Estimated by a model fitted to DFT

β-Ga2O3 in C2/m, one Cl atom in an interstitial position directly beside the Hf_Ga substitutional defect | estimated HSE06 (remark: shallow levels aren't counted) | energy of the +1/0 transition above the valence band top 2.98 eV
ZrO2 in P21/c, migration of interstitial Mo, monoclinic, charge +3 | ML-estimated r2SCAN | migration barrier 2.49 eV
wurtzite AlN, B_Al-Nb_Al complex | ML-predicted HSE06 | association energy for B_Al(0) + Nb_Al(+1) → B_Al–Nb_Al(+1) 0.33 eV
cubic BN, Mg substituting for B adjacent to Mo at a site normally held by B | ML-estimated HSE06 (remark: shallow levels aren't counted) | location of ε(0/-1) above the valence band edge 4.5 eV
diamond cubic Si in Fd-3m, nearest-neighbor pair of a F_i interstitial and a chlorine atom at an interstitial site | estimated HSE06 | complex binding energy with E_F at the conduction band's bottom 1.26 eV
anatase TiO2, Mn replacing a Ti atom beside Mg in place of one Ti atom | ML-estimated HSE06 (remark: shallow levels aren't counted) | transition level for -2/-3 relative to the VBM 2.57 eV
4H-SiC, S_C-S_Si pair | estimated HSE06 | binding energy of the +1 complex 1.68 eV
β-Si3N4, substitutional Y on the Si sublattice beside C substituting for Si | estimated HSE06 | complex binding energy for total charge -3 0.24 eV
In2O3, Ru interstitial in the +1 charge state, bixbyite | ML-r2SCAN | migration barrier 1.34 eV
wurtzite BeO in P63mc, complex of N at a site normally held by O and Li at a site normally held by Be at nearest-neighbour separation | ML-HSE06 | binding energy (Fermi level at the conduction band's bottom) -1.33 eV
wurtzite GaN in P63mc, C on the N sublattice adjacent to an interstitial N atom | ML-estimated HSE06 | pair binding energy for a Fermi level at mid-gap 1.38 eV
HfZrO4 in Pc, substitutional Y on the Hf site next to the Hf monovacancy, an ordered alloy | estimated HSE06 | complex binding energy, Y_Hf(-1) + v_Hf(-1) → Y_Hf–v_Hf(-2) 0.08 eV
zinc-blende GaP, Mn_i-Mn_i pair | ML-predicted HSE06 | energy released by the reaction Mn_i(0) + Mn_i(0) → Mn_i–Mn_i(0) 0.77 eV
monoclinic HfO2, interstitial Cr atom in the first coordination shell of the H interstitial | ML-estimated HSE06 (remark: shallow levels aren't counted) | +3/+2 ionization level above the VBM 2.65 eV
rutile GeO2, Be_Ge-F_O pair | estimated HSE06 | binding energy (positive if they attract) (Fermi level at the valence band's top) 0.56 eV
rutile SnO2 in P42/mnm, N_O-Cl_i complex | estimated HSE06 | stabilization energy of the pair in N_O(+4) + Cl_i(+1) → N_O–Cl_i(+5) -0.81 eV
Si2N2O in Cmc21, O on N's site next to Ta on Si's site | surrogate HSE06 | binding energy (positive if they attract) (Fermi level at mid-gap) 0 eV
α-quartz SiO2, Y on Si's site next to interstitial F | estimated HSE06 | defect-pair binding energy for Y_Si(0) + F_i(+1) → Y_Si–F_i(+1) 1.87 eV
CdTe in F-43m, S hopping via vacancies, zinc-blende, on Te's site, paired with a vacancy of Te, charge +2 | ML-predicted HSE06 | diffusion barrier 1.15 eV
bulk 2H-WSe2, P_Se-Ti_W pair | surrogate HSE06 | binding energy (positive if they attract) (P_Se(0) + Ti_W(0) → P_Se–Ti_W(0)) 0.2 eV
zinc-blende GaAs, Y_Ga-As_i pair | ML-predicted HSE06 (remark: shallow levels aren't counted) | transition level above valence band (0/-1) 0.9 eV
corundum (Al2O3), vacancy of O next to interstitial Cu | surrogate HSE06 | binding energy (attraction positive) for v_O(0) + Cu_i(-1) → v_O–Cu_i(-1) 2.73 eV
wurtzite ZnO, Ca on Zn's site next to Te on O's site | estimated HSE06 | binding energy (positive if they attract) (Ca_Zn(0) + Te_O(+2) + h⁺ → Ca_Zn–Te_O(+3)) 0.39 eV
rock-salt MgO, single K interstitial paired with Cu substituting for Mg at nearest-neighbour distance | surrogate HSE06 | binding energy (positive if they attract) (Fermi level at mid-gap) 0.46 eV
germanium, As_Ge-Pd_Ge complex | estimated HSE06 (remark: shallow levels aren't counted) | position of the +1/0 level above the VBM 0.19 eV
zinc-blende InP, first-neighbour pair formed by a vacant P site and one Co atom in an interstitial position | estimated HSE06 | binding energy (Fermi level at the valence band's top) -0.44 eV
diamond, Si on C's site next to interstitial Cl | surrogate HSE06 | binding energy with pair and constituents neutral 0.23 eV
zircon-type ZrSiO4, single Sr atom replacing Si in the first coordination shell of the N interstitial | surrogate HSE06 | energy lowering upon pairing, Sr_Si(0) + N_i(+2) → Sr_Si–N_i(+2) 1.68 eV